compound	space group	system	theory	remark	result
CsAuTlIn3	P4/mmm	(105) surface	ML-r2SCAN	-	E_surf 0.35 J/m^2
WCa2TeO8	Pnc2	-	ML-r2SCAN	-	estimated bandgap energy 3.39 eV
Sr2LiGa3Ag2Ge2	Pmm2	-	ML-r2SCAN	-	estimated bandgap energy 0.00 eV
InSiTe3(0001) [P-31m]/InAs(111)A [F-43m] junction	-	-	ML-r2SCAN+rVV10	this method failed a lab check	ideal work of separation (W_sep) 0.41 J/m^2
AlRe/amorphous HfO2 gate stack	-	-	ML-r2SCAN	a learned potential made the glass; this method failed a lab check	eWF 3.65 eV
W(100) [Im-3m]/AlGaAs2(001) [P-4m2] [zincblende (100)] junction	-	-	ML-r2SCAN+rVV10	this method failed a lab check	ideal work of separation (W_sep) 3.17 J/m^2
Ag7SeS2F2	Imm2	-	ML-r2SCAN, from the Fermi surface	-	average plasma frequency ω_p 2.24 eV
Sb3S4	P21/c	-	ML-r2SCAN	-	bulk modulus B_0 15.2 GPa
Pt4Pd12Sc6Si7	F-43m	-	ML-r2SCAN	-	bulk modulus B_0 167 GPa
film of Co(0001) on fluorite-structured CeO2(110)	-	-	ML-r2SCAN+rVV10	this method failed a lab check	separation work 1.74 J/m^2
BaZnOS(110) [Cmcm]/AlN(10-10) [P63mc] junction, lattice match 2	-	-	ML-r2SCAN+rVV10	this method failed a lab check	ideal work of separation (W_sep) 1.90 J/m^2
P63/mmc Ti2GaN(0001) on Pm-3m CsBr(110)	-	-	ML-r2SCAN+rVV10	this method failed a lab check	ideal work of separation (W_sep) 0.60 J/m^2